Formula & Space group & Theory & Reflectance (550 nm) [%] \\
\hline
tetragonal Li1 Ni1 Pd2 & I-4m2, No. 119 & ML-r²SCAN & 63.1 \\
orthorhombic Bi4 La8 Sb1 Se3 & Cmm2, No. 35 & ML-r2SCAN+rVV10 & 33.6 \\